# Neural-network predictions for possibly hypothetical materials

| compound | space group | case | theory | remark | formation energy with the Fermi level at midgap [eV] |
|---|---|---|---|---|---|
| Ge2SeS | Pnma | S-on-Se antisite defect (S_Se), growth conditions most conducive to defect formation | ML-r²SCAN with HSE06 band edges | further charges may be stable | 0.00 |